Formula, Space group, Method, Absorptive part ε2 of the complex permittivity for 633 nm light
Ca3In5, "Cmmm, orthorhombic", ML-r2SCAN, 19.4
Sc2GaNi2As3Pd2, "P-4m2, tetragonal", ML-r2SCAN, 19.9
Mn2CoPd, "P4/mmm, tetragonal", ML-r2SCAN, 15.8
YMgFe2, P63/mmc, ML-r2SCAN, 17.2
Sc2Zn, "I4/mmm, tetragonal", ML-r2SCAN, 15.8
CaYIrZn, "Amm2, orthorhombic", ML-r2SCAN, 17.2
Zr4TaIn3, I4/mmm, ML-r2SCAN, 25.8
Ba5NiCu4, "Fmm2, orthorhombic", ML-r2SCAN, 11.2
La4Sc3Si, "Pmm2, orthorhombic", ML-r2SCAN, 23.3
Ba2In7, P-3m1, ML-r2SCAN, 20.8
NiRuRhO, P4/mmm, ML-r2SCAN, 27.5
Ca2TaO2Nb2, "C2/m, monoclinic", ML-r2SCAN, 15.5
AlCu6SbAu2, Pbcn, ML-r2SCAN, 16.6
TiTaCuC, "P-6m2, hexagonal", ML-r2SCAN, 16.2
Er2InZn7, "P-4m2, tetragonal", ML-r2SCAN, 14.0
TbPd2In7, "I4/mmm, tetragonal", ML-r2SCAN, 27.8